ML estimates for known or invented materials

ML-DFT-HSE06 gives the (011) surface of Cs3RbAg2P2 (Pm) (from the bulk band edges) an IP of 2.1 eV.

ML-r²SCAN+rVV10 gives the (112) surface of MgLuAgSe3 (Cmcm) (from the bulk band edges) an IP of 5.4 eV.

ML-DFT-HSE06 gives the (010) surface of Mn(TeO₃)₂ (P2₁/c) (from the bulk band edges) an IP of 9.3 eV.

ML-DFT-HSE06 gives the (100) surface of MgCd3Te4 (P-43m) (from the bulk band edges) an IP of 5.8 eV.

ML-DFT-r2SCAN gives the (001) surface of FeZrN₂ (I4₁/amd) (from the bulk band edges) an IP of 3.5 eV.

ML-DFT-HSE06 gives the (010) surface of CaTiSiO5 (C2/c) (from the bulk band edges) an IP of 8.5 eV.

ML-r²SCAN+U predicts that the (011̄2) surface of Ba₂Y₂SrTe₂O₁₂ (R3̄) (from the bulk band edges) has an IP of 5.5 eV.

ML-DFT-r2SCAN gives the (101̄1) surface of Ca₃Nb₂SeO₇ (R3̄m) (from the bulk band edges) an IP of 4.8 eV.

ML-DFT-r2SCAN gives the (120) surface of Ga₂PbO₄ (Ama2) (from the bulk band edges) an IP of 7.0 eV.

ML-DFT-HSE06 predicts that the (001) surface of Li₂(BF₄)F (C2/c) (from the bulk band edges) has an IP of 10.5 eV.

ML-DFT-r2SCAN gives the (100) surface of zinc-blende AlN (from the bulk band edges) an IP of 5.9 eV.

ML-r²SCAN+rVV10 gives the (011̄2) surface of CsGeBr₃ (R3m) (from the bulk band edges) an IP of 4.6 eV.